- CuSbS2 in Cc, interstitial H: ML-hybrid DFT (HSE06) (remark: further charges may be stable) (+1/0) CTL above the VBM 1.05 eV
- Ag2HgZrTe2Se2 in C2: ML-r²SCANh optical permittivity ε_opt 7.85
- cubic AlSb(110) with a hexagonal Tm(0001) overlayer: ML-r²SCAN+rVV10 (remark: this method failed a lab check) work of separation 2.06 J m⁻²
- AgCu2K3O6 in P6_3/mmc: ML-hybrid DFT (HSE06) estimated band-gap energy 1.90 eV
- a-HfO1.29N0.14/InAlAs2 insulator-semiconductor interface: ML-r²SCAN with hybrid band edges (remark: a learned potential made the glass; this method failed a lab check) CBO (Hf1O1.29N0.14 relative to InAlAs2) 1.60 eV
- HfNi2B2 (001) surface in I4/mmm: ML-DFT (r2SCAN) electron work function 3.51 eV
- amorphous As16Ge22S45Se17: ML-r²SCAN+D3 (remark: a learned potential made the glass) formation energy per atom -0.17 eV/atom
- AuVF6 in P-1: ML-r²SCAN+U+rVV10 (remark: without LO-TO splitting) highest Γ-point phonon frequency 685 cm-1
- ordered Mg0.5Hg0.5F2 in P2_1/c: ML-DFT (r2SCAN) average electron effective mass 0.55 m_0
- Zn7BeIn8Al8O32 in Fmm2: ML-DFT (r2SCAN) hole eff. mass 4.7 m_0
- PbCeSb (001) surface in P4/nmm: ML-DFT (r2SCAN) electron work function 3.83 eV
- Ti2Pd3/GaN(0001) metal-semiconductor junction: ML-DFT (r2SCAN) interface energy per unit area 0.69 J m⁻²